Surrogate-model predictions (not calculations):

Crystal & Space group & Functional & Result \\
\hline
Ca₆Pt₅In & Immm, no. 71 & ML-r2SCAN & plasma frequency 4.3 eV \\
Ba₂TaSe₄ & I4/mmm, no. 139 & ML-r²SCAN+rVV10, from the Fermi surface & mean free-carrier plasma frequency ω_pl 2.6 eV \\